{"formula": "BHO", "sg": "Cm", "xc": "ML-r2SCAN+rVV10", "CBM effective mass [m0]": 1.02}
{"formula": "Hg0.3125Zn0.6875S0.3125Se0.6875/In0.875Al0.125P heterostructure grown on GaAs(110)", "xc": "ML-HSE06+SOC", "remark": "this method failed a lab check", "VBO (Hg0.3125Zn0.6875S0.3125Se0.6875 − In0.875Al0.125P) [eV]": -0.31}